crystal & functional & remark & unrelaxed work of separation [J/m²] \\
\hline
YBe in contact with amorphous alumina & ML-DFT-r2SCAN & a learned potential made the glass & 3.48 \\